Estimates, from a fitted model

For each compound: ML-estimated Young's modulus [gigapascals]; ML-estimated linear expansion coefficient [10⁻⁶/K]
LuMn6Ga0.33Ge5.67 = 210 12.8
TiGaAg = 152 13.4
Hf0.21Zr0.79B2 = 519 6.2
Cr3As4 = 151 13.1
Ni3SnC2 = 172 11.1
YbBi = 54 14.2
CrIr2 = 500 8.0
ScCuTeSe (C2/m, #12) = 70 13.6